formula & space group & functional & estimated band gap [eV] \\
\hline
Sr2AlSbO5 & Pmc21 & ML-DFT-HSE06 & 4.08 \\